Within ML-r²SCAN with HSE06 band edges, the TiB/ZnSe (001) interface (remark: this method failed a lab check) is found to have an electron barrier of 1.04 eV.
Rb2Au2Sn intermetallic in #43 was studied in ML-DFT-HSE06, where its electronic permittivity equals 10.0.
Within ML-DFT-r2SCAN, the C impurity in HCP Co at T = 800 K is found to have a free energy of segregation to grain boundaries of -0.54 eV.
Within ML-r²SCAN+rVV10 with HSE06 band edges, the RbAgO (101)/ZrOS (110) interface is found to have a valence offset (film less substrate) of 0.40 eV.